In place of calculations or measurements, all entries below give a machine-learned model's estimate of what the named method would yield. Some random noise has been added.

Here the segregation energy for Zn at a site normally held by Si at the boundary between Si(110) and a film of Be (remark: an idealized interface) is given by surrogate r2SCAN as -2.0 eV.
Method: surrogate r2SCAN; property: solute segregation energy (energy with the dopant at its preferred interface site less that with it in the semiconductor); structure: substitutional Sn in the interfacial region of ReSi/Si(111) (remark: an idealized interface); value: -0.54 eV.
Turning to one Be atom in place of a host Ge atom at the interface between ScPd (relaxed from COD 1523179) and Ge(111) (remark: an idealized interface), the surrogate r2SCAN interface segregation energy (referenced to the dopant inside the semiconductor, negative if the best interface site attracts it) amounts to -1.0 eV.
For the Be-on-Ga substitution paired with Re on the Ga sublattice at nearest-neighbour distance in crystalline InGaZnO4, with Ga and Zn ordered in rows, the binding energy (separated minus paired, all defects neutral) expected from surrogate HSE06 is 1.84 eV.
For a single Mo interstitial directly beside a single As atom replacing Sn in litharge-type SnO (remark: all defects neutral), the surrogate HSE06 pairwise binding energy is about 2.9 eV.
The pair binding strength (energy by which the neutral pair lies below its separate neutral constituents) that surrogate HSE06 assigns to the nearest-neighbour configuration of interstitial N and a single F atom replacing Si in SiGe is 2.26 eV.
